{"compound": "Al2O3(100) (β-gallia structure)/NiAl(110) interface", "method": "ML-r2SCAN+rVV10", "remark": "this method failed a lab check", "interfacial work of adhesion (bounded above by 2γ of the metal) [J m-2]": 0.45}
{"compound": "Si–Nb–O–N glass (31.9 at.% Si, 8 at.% Nb, 12.6 at.% O and 47.5 at.% N)", "method": "ML-r2SCAN+rVV10", "remark": "a learned potential made the glass", "average cation coordination number": 4.3}
{"compound": "C4HfZr3", "space_group": "I4/mmm", "method": "ML-r²SCAN", "elastic constant C13 [GPa]": 114}
{"compound": "Al5LaRu2", "space_group": "Immm", "method": "ML-r²SCAN", "E [GPa]": 115}
{"compound": "Ba3Mn2O7", "space_group": "I4/mmm", "method": "ML-r2SCAN+U", "magnetic moment per atom [μB/atom]": 0.00}
{"compound": "AsSi2Ti2", "space_group": "C2/m", "method": "ML-r²SCAN", "L*": 76}
{"compound": "Lu2MnO5Sr", "space_group": "Pbam", "method": "ML-r²SCAN", "V/N [Å³ per atom]": 13}
{"compound": "Al4Au4In5Mg5Sn2", "space_group": "R3m", "method": "ML-r²SCAN", "volume-normalized absorption cross section of a small nanosphere in water (700–1350 nm) [μm²/μm³]": 5.3}
{"compound": "SrLaAgO2Se", "space_group": "Cmcm", "method": "ML-r2SCAN+rVV10", "max. phonon frequency [cm^-1]": 537}
{"compound": "amorphous Si32K30Mo28Al10 oxide", "method": "ML-r2SCAN with HSE06's shift", "remark": "a learned potential made the glass; this method failed a lab check", "n at 633 nm": 1.63}
{"compound": "CaF8Mg2Ti", "space_group": "Cmmm", "system": "T/K = 300", "method": "ML-r2SCAN+U", "90% thermal conductivity accumulation frequency [cm^-1]": 254}
{"compound": "Ir2O7Tl2 pyrochlore", "method": "ML-r²SCAN", "magnetic energy difference ΔE = E_other − EFM (lowest-energy other order) [meV per magnetic atom]": 6}
{"compound": "AlO3Si", "space_group": "P-31m", "system": "T/K = 300", "method": "ML-r²SCAN", "κL [W m-1 K-1]": 63}
{"compound": "CHf2Zn", "space_group": "P21/m", "method": "ML-r²SCAN", "R at λ = 633 nm [%]": 49}
{"compound": "B14Ba3", "space_group": "P4/mmm", "method": "ML-r²SCAN", "average elastic wave velocity vm [km/s]": 5.2}
{"compound": "YNb4Al8Co10Au2", "space_group": "Amm2", "method": "ML-r²SCAN", "absorptive part of the interband relative permittivity at 1.25 eV": 31}